Estimates for ideal, clean interfaces

1. BaPdS₂ (110)/SrH₂ (001): ML-predicted r²SCAN+rVV10 work per unit area to separate the interface into two free surfaces 0.9 J/m²
2. Pnma GdAlO3(110) on P63/mmc GaS(0001): ML-predicted r²SCAN+rVV10 work per unit area to separate the interface into two free surfaces 0.4 J/m²
3. Fd-3m Ge(111) on R-3m Bi2GeTe4(0001): ML-predicted r²SCAN+rVV10 work per unit area to separate the interface into two free surfaces 0.6 J/m²
4. HfSi (210)/HfSiS (001): ML-predicted r²SCAN+rVV10 work per unit area to separate the interface into two free surfaces 1 J/m²
5. Ir (100)/tetragonal YSi₂ (103): ML-predicted r²SCAN+rVV10 work per unit area to separate the interface into two free surfaces 5.4 J/m²
6. Ru (0001)/ScPd₃ (100): ML-predicted r²SCAN+rVV10 work per unit area to separate the interface into two free surfaces 4.2 J/m²
7. hexagonal BN (0001)/Ag₂BaS₂ (0001): ML-predicted r²SCAN+rVV10 work per unit area to separate the interface into two free surfaces 0.4 J/m²
8. Ni (100)/Cu₃Sn (001): ML-predicted r²SCAN+rVV10 work per unit area to separate the interface into two free surfaces 3.1 J/m²
9. P4/nmm LaOF(101) on R-3m Bi2Se3(0001): ML-predicted r²SCAN+rVV10 work per unit area to separate the interface into two free surfaces 0.4 J/m²
10. YRh₂ (110)/MgSiN₂ (010): ML-predicted r²SCAN+rVV10 (remark: this method failed a lab check: work of separation) work per unit area to separate the interface into two free surfaces 2.1 J/m²
11. Ti₃Se₄ (101̄0)/ThRh₃ (110): ML-predicted r²SCAN+rVV10 work per unit area to separate the interface into two free surfaces 2.6 J/m²
12. ZrTe₃ (001)/Ti₂AlN (0001): ML-predicted r²SCAN+rVV10 work per unit area to separate the interface into two free surfaces 2.4 J/m²
13. Pt (110)/ZrRh₃ (110): ML-predicted r²SCAN+rVV10 work per unit area to separate the interface into two free surfaces 6 J/m²
14. R-3m Sb2Te3(0001) on R-3m KPrO2(0001): ML-predicted r²SCAN+rVV10 work per unit area to separate the interface into two free surfaces 0.3 J/m²
15. Ni₂Si (100)/GaP (111)A: ML-predicted r²SCAN+rVV10 (remark: this method failed a lab check: work of separation) work per unit area to separate the interface into two free surfaces 2.5 J/m²
16. Cmcm Zr3AlN(021) on F-43m InAs(100): ML-predicted r²SCAN+rVV10 (remark: this method failed a lab check: work of separation) work per unit area to separate the interface into two free surfaces 2.5 J/m²
17. Cu (110)/Sm₂O₂Te (101): ML-predicted r²SCAN+rVV10 (remark: this method failed a lab check: work of separation) work per unit area to separate the interface into two free surfaces 1.2 J/m²
18. Mo₃Te₄ (112̄0)/ZrC (100): ML-predicted r²SCAN+rVV10 work per unit area to separate the interface into two free surfaces 0.8 J/m²
19. Co₂FeAl (111)/Sm₂O₂S (0001): ML-predicted r²SCAN+rVV10 (remark: this method failed a lab check: work of separation) work per unit area to separate the interface into two free surfaces 2.5 J/m²
20. Im-3m Na(110) on I4/mcm Hf2Ge(101): ML-predicted r²SCAN+rVV10 work per unit area to separate the interface into two free surfaces 1 J/m²
21. KNbO₃ (010)/Cu₂WS₄ (001): ML-predicted r²SCAN+rVV10 work per unit area to separate the interface into two free surfaces 0.3 J/m²
22. cubic ZnS (110)/LaN (100): ML-predicted r²SCAN+rVV10 work per unit area to separate the interface into two free surfaces 0.9 J/m²
23. SrMoO₄ (001) covered by Ir (001): ML-predicted r²SCAN+rVV10 (remark: this method failed a lab check: a work of adhesion's change between two substrates) reversible work per unit area to separate the interface into two free surfaces 0.9 J/m²
24. ThP (100)/AuZn (100): ML-predicted r²SCAN+rVV10 work per unit area to separate the interface into two free surfaces 1.8 J/m²
25. P-3m1 SrZn2P2(0001) on P4mm BaTiO3(100): ML-predicted r²SCAN+rVV10 work per unit area to separate the interface into two free surfaces 0.9 J/m²
26. Ru₅Si₃ (110)/AlF₃ (101̄4): ML-predicted r²SCAN+rVV10 (remark: this method failed a lab check: work of separation) work per unit area to separate the interface into two free surfaces 0.6 J/m²
27. ScPt₃ (110)/BaNbO₃ (100): ML-predicted r²SCAN+rVV10 work per unit area to separate the interface into two free surfaces 2.5 J/m²
28. MgAu (110)/Pt₃Si (111̄): ML-predicted r²SCAN+rVV10 work per unit area to separate the interface into two free surfaces 2.7 J/m²
29. hexagonal MoTe₂ (0001)/BaZrN₂ (001): ML-predicted r²SCAN+rVV10 work per unit area to separate the interface into two free surfaces 0.5 J/m²
30. RuAl (111)/VB (010): ML-predicted r²SCAN+rVV10 work per unit area to separate the interface into two free surfaces 5.5 J/m²
31. ThO₂ (110) covered by Pd (111): ML-predicted r²SCAN+rVV10 (remark: this method failed a lab check: a work of adhesion's change between two substrates) reversible work per unit area to separate the interface into two free surfaces 1.4 J/m²
32. P63/mmc Ti3AlC2(0001) on P63mc AlN(0001)B: ML-predicted r²SCAN+rVV10 (remark: this method failed a lab check: work of separation) work per unit area to separate the interface into two free surfaces 4.7 J/m²